BeS (R3m) was studied in ML-r2SCAN meta-GGA, where its largest longitudinal component of the piezoelectric stress tensor in any direction equals 0.26 C/m2.
SmCoSeO6 (P312) was studied in ML-r2SCAN+U, where its largest longitudinal component of the piezoelectric stress tensor in any direction equals 0.32 C/m2.
Within ML-r2SCAN meta-GGA, TiNb2O7 (C2) is found to have a largest longitudinal component of the piezoelectric stress tensor in any direction of 2.95 C/m2.
åkermanite-type Ba2CoGe2O7 was studied in ML-r2SCAN+U and HSE06, where its largest longitudinal component of the piezoelectric stress tensor in any direction equals 0.05 C/m2.
MgAl2(PO4)2F2 (P1) was studied in ML-r2SCAN+U and HSE06, where its largest longitudinal component of the piezoelectric stress tensor in any direction equals 0.34 C/m2.
Within ML-r2SCAN meta-GGA, TlBiGe2S6 (P2_1) is found to have a largest longitudinal component of the piezoelectric stress tensor in any direction of 1.11 C/m2.
C12H24Br2VN6O7 (C2) was studied in ML-r2SCAN+rVV10 and r2SCAN, where its largest longitudinal component of the piezoelectric stress tensor in any direction equals 0.08 C/m2.
Ra3Er4O9 (R32) was studied in ML-r2SCAN meta-GGA, where its largest longitudinal component of the piezoelectric stress tensor in any direction equals 0.10 C/m2.
LiAlAs2O7 (C2) was studied in ML-r2SCAN meta-GGA, where its largest longitudinal component of the piezoelectric stress tensor in any direction equals 0.78 C/m2.
LiPS2 (Cc) was studied in ML-r2SCAN meta-GGA, where its largest longitudinal component of the piezoelectric stress tensor in any direction equals 0.45 C/m2.
Within ML-r2SCAN+rVV10 and r2SCAN, Na10Mg3Zn2Ge5Te20 (Cc) is found to have a largest longitudinal component of the piezoelectric stress tensor in any direction of 0.18 C/m2.
Within ML-r2SCAN meta-GGA, Cd2TiO(PO4)2 (Cc) is found to have a largest longitudinal component of the piezoelectric stress tensor in any direction of 2.45 C/m2.